According to ML-r2SCAN, Ni2PrSi2 [R32, rhombohedral] has an intensity reflection coefficient at 550 nm of 43.2 %.
At the ML-r2SCAN+rVV10 level, AgAc6S5 [P4/mmm, tetragonal] shows an intensity reflection coefficient at 550 nm of 33.3 %.